# Values estimated by a neural network for possibly hypothetical materials (not first-principles results)

ML-HSE06 + spin-orbit coupling run on InAs/In0.375Ga0.625As on InAs0.875Sb0.125(001) finished: estimated band gap Eg of InAs = 0.24 eV
ML-HSE06 + spin-orbit coupling run on Ga0.875In0.125As/Ga0.25Al0.75As heterojunction on AlP(001) finished: estimated band gap Eg of In0.125Ga0.875As = 1.2 eV
ML-HSE06 + spin-orbit coupling run on GaSb0.6875As0.3125/Ga0.5625Al0.4375Sb heterojunction on GaSb(001) finished: estimated band gap Eg of GaAs0.3125Sb0.6875 = 0.32 eV
ML-HSE06 + spin-orbit coupling run on In0.1875Al0.3125Ga0.5As/In0.625Ga0.375As on In0.375Al0.625As(001) finished: estimated band gap Eg of In0.1875Al0.3125Ga0.5As = 1.3 eV
ML-HSE06 + spin-orbit coupling run on Al0.8125In0.1875N/GaN heterojunction on Al0.0625Ga0.9375N(0001) finished: estimated band gap Eg of In0.1875Al0.8125N = 3.8 eV
ML-HSE06 + spin-orbit coupling run on Si/GaAs heterojunction on Si(110) finished: estimated band gap Eg of Si = 1.2 eV
ML-HSE06 + spin-orbit coupling run on HgSe0.4375S0.5625/GaSb0.6875As0.3125 heterojunction on GaAs(001) finished: estimated band gap Eg of HgS0.5625Se0.4375 = 0.37 eV
ML-HSE06 + spin-orbit coupling run on Ge/Zn0.3125Mg0.6875S0.8125Te0.1875 heterojunction on InP(001) finished: estimated band gap Eg of Ge = 0.33 eV
ML-HSE06 + spin-orbit coupling run on Ga0.25In0.75As/In0.0625Al0.9375As0.625Sb0.375 heterojunction on InP(001) finished: estimated band gap Eg of In0.75Ga0.25As = 0.45 eV
ML-HSE06 + spin-orbit coupling run on AlSb0.375P0.625/ZnS0.6875Se0.0625Te0.25 heterojunction on GaAs(001) finished: estimated band gap Eg of AlP0.625Sb0.375 = 1.3 eV
ML-HSE06 + spin-orbit coupling run on In0.5Ga0.5P/MgSe on InP(001) finished: estimated band gap Eg of In0.5Ga0.5P = 1.4 eV
ML-HSE06 + spin-orbit coupling run on In0.0625Al0.125Ga0.8125N/In0.1875Al0.375Ga0.4375N heterojunction on Al0.625Ga0.375N(0001) finished: estimated band gap Eg of In0.0625Al0.125Ga0.8125N = 3.2 eV
ML-HSE06 + spin-orbit coupling run on Mg0.375Hg0.625S/Ga0.4375In0.5625As heterojunction on GaAs(001) finished: estimated band gap Eg of Hg0.625Mg0.375S = 1.5 eV
ML-HSE06 + spin-orbit coupling run on Ga0.5625In0.4375As/In0.3125Al0.6875As0.5625Sb0.4375 heterojunction on GaAs(001) finished: estimated band gap Eg of In0.4375Ga0.5625As = 0.8 eV
ML-HSE06 + spin-orbit coupling run on GaAs0.0625P0.375Sb0.5625/AlAs0.0625Sb0.9375 on InP(001) finished: estimated band gap Eg of GaAs0.0625P0.375Sb0.5625 = 1.0 eV
ML-HSE06 + spin-orbit coupling run on AlP0.125As0.875/Ge0.8125Si0.1875 heterojunction on Ge(110) finished: estimated band gap Eg of AlAs0.875P0.125 = 2.0 eV
ML-HSE06 + spin-orbit coupling run on In0.3125Ga0.6875P/In0.75Ga0.25As0.125P0.875 on InAs0.625P0.375(001) finished: estimated band gap Eg of In0.3125Ga0.6875P = 0.7 eV
ML-HSE06 + spin-orbit coupling run on AlAs/Al0.5625Ga0.4375As0.6875Sb0.3125 heterojunction on Si(001) finished: estimated band gap Eg of AlAs = 1.5 eV
ML-HSE06 + spin-orbit coupling run on CdS0.5625Se0.3125Te0.125/In0.625Ga0.375As0.9375P0.0625 heterojunction on InAs0.6875P0.3125(001) finished: estimated band gap Eg of CdS0.5625Se0.3125Te0.125 = 1.5 eV
ML-HSE06 + spin-orbit coupling run on Ga0.125Al0.875Sb/In0.9375Ga0.0625As0.875Sb0.125 heterojunction on Al0.5625Ga0.4375Sb(001) finished: estimated band gap Eg of Al0.875Ga0.125Sb = 1.4 eV
ML-HSE06 + spin-orbit coupling run on Zn0.75Cd0.25Se0.25Te0.75/Ga0.6875In0.3125Sb heterojunction on MgSe0.25Te0.75(110) finished: estimated band gap Eg of Zn0.75Cd0.25Se0.25Te0.75 = 1.1 eV
ML-HSE06 + spin-orbit coupling run on Ge/In0.25Al0.125Ga0.625As0.5P0.5 on GaAs(001) finished: estimated band gap Eg of Ge = 0.7 eV
ML-HSE06 + spin-orbit coupling run on InAs0.4375P0.5625/In0.4375Al0.5625As on InP(110) finished: estimated band gap Eg of InAs0.4375P0.5625 = 0.9 eV
ML-HSE06 + spin-orbit coupling run on InP0.75As0.25/GaSb0.4375As0.5625 heterojunction on InP(001) finished: estimated band gap Eg of InAs0.25P0.75 = 1.1 eV